Estimates for ideal, clean interfaces

Compound & Method & Remark & Result \\
\hline
Pt(100) [Fm-3m]/SrZnO2(001) [Pnma] junction & ML-r2SCAN+rVV10 & this method failed a lab check: work of separation & ideal work of separation (W_sep) 1.9 J/m2 \\
Ti3AlC2(0001) [P6_3/mmc]/NiAs(10-11) [P6_3/mmc] junction & ML-r2SCAN+rVV10 & - & ideal work of separation (W_sep) 4.4 J/m2 \\
Pt(110) [Fm-3m]/RbLuSe2(10-11) [R-3m] junction & ML-r2SCAN+rVV10 & this method failed a lab check: work of separation & ideal work of separation (W_sep) 1.3 J/m2 \\
TaRu(110) [P4/mmm]/Cs2P3(111) [Fmmm] junction & ML-r2SCAN+rVV10 & this method failed a lab check: work of separation & ideal work of separation (W_sep) 1.9 J/m2 \\
R-3m Ge4As2Te7(0001) on R-3m Bi2Se3(0001) & ML-r2SCAN+rVV10 & - & ideal work of separation (W_sep) 0.3 J/m2 \\
Nb3Al2C(100) [P4_132]/LaPb3(110) [Pm-3m] junction & ML-r2SCAN+rVV10 & - & ideal work of separation (W_sep) 2.2 J/m2 \\
MgSe(100) [Fm-3m]/BaZrO3(100) [Pm-3m] junction & ML-r2SCAN+rVV10 & - & ideal work of separation (W_sep) 0.7 J/m2 \\
Fe(110)/HfO2(001) (tetragonal zirconia type) & ML-r2SCAN+rVV10 & this method failed a lab check: a work of adhesion's change between two substrates & separation work 1.8 J/m2 \\